Estimated by a model fitted to DFT

HfO2 in Pca21, Co migration by the interstitial mechanism, polar orthorhombic, charge +2 by ML-HSE06 hybrid DFT -> migration barrier 2.86 eV
4H-carborundum, diffusion of silicon-site nickel via silicon vacancies, q = +2 by ML-estimated HSE06 hybrid DFT -> migration barrier 5.57 eV
ZnSe in F-43m, As migration by the interstitial mechanism, zinc-blende, charge +1 by ML-r2SCAN meta-GGA -> migration barrier 0.6 eV
tetragonal zirconium(IV) oxide, migration of the gold interstitial, q = +3 by ML-r2SCAN meta-GGA -> migration barrier 2.21 eV